Properties predicted by machine learning for materials that may not exist:

Task: estimate the ML-hybrid DFT (HSE06) result for NiMgAg$_{2}$F$_{6}$ (Fm-3m, #225).
Answer: estimated band gap 4.05 eV

Task: estimate the ML-r²SCAN+rVV10 with HSE06 band edges result for a titanium diselenide contact to monolayer arsenene (remark: this method failed a lab check).
Answer: n-type barrier height 1.67 eV

Q: What does ML-DFT (r2SCAN) give for a-SiO$_{2}$/a-HfO$_{2}$ (oxide layer: 50% Ce + 50% Ge) (remark: a learned potential made the glass; this method failed a lab check; the HfO2 is largely crystalline)?
A: The shift in threshold voltage is -0.401 V.

Q: What does ML-r²SCAN+rVV10 give for a single Ge ↔ Te site swap in GeTe$_{2}$ (I-42d, #122) (charge: 0)?
A: The formation energy of a close antisite pair is 1.67 eV.

Task: estimate the ML-DFT (r2SCAN) result for Al$_{2}$O$_{3}$–TiO$_{2}$–La$_{2}$O$_{3}$ glass (69 mol% Al$_{2}$O$_{3}$, 23 mol% TiO$_{2}$, 8 mol% La$_{2}$O$_{3}$) (remark: a learned potential made the glass).
Answer: static dielectric constant ε$_{0}$ 12.1

Task: estimate the ML-DFT (r2SCAN) result for La$_{8}$Ge$_{5}$Se (I-4, #82).
Answer: estimated band gap 0.00 eV

Task: estimate the ML-DFT (r2SCAN) result for Ru$_{4}$Ag$_{2}$La$_{2}$Ca$_{3}$ (Immm, #71).
Answer: bulk modulus K 67 GPa

Task: estimate the ML-DFT (r2SCAN) result for SnMg$_{4}$Y$_{5}$ (P4/mmm, #123).
Answer: plasma energy ħω_p 2.69 eV